crystal; symmetry; theory; effective mass of electrons [m_0]
CsK3NiO5; Ima2; ML-r²SCAN; 14.9
OsCoCaO₆; P312; ML-r2SCAN+U; 3.7
CrGeSe₃; R-3; ML-r2SCAN+rVV10; 0.67
HfI₂Br₂; P-1; ML-r2SCAN+rVV10; 2.35
Bi2Ge2O7; I-42d; ML-r²SCAN; 0.97
Lu₃SmO₆; Ia-3; ML-r²SCAN; 0.49
Cs₂CO₃; P2₁/c; ML-r²SCAN; 0.57
SnPd₂Zr₂Ge; Pm; ML-r²SCAN; 0.67